Machine-learning estimates, not calculations

## HfZrO4 (space group Pc), extra, interstitial lithium atom paired with interstitial zirconium, an ordered alloy
ML-HSE06 results
stabilization energy of the pair in Li_i(+1) + Zr_i(-1) → Li_i–Zr_i(0): 0.45 eV

## monoclinic HfO2, N at an interstitial site with Hf at a site normally held by O as its nearest neighbour
ML-predicted HSE06 results
remark: shallow levels aren't counted
(-2/-3) level measured from the valence band maximum: 4.73 eV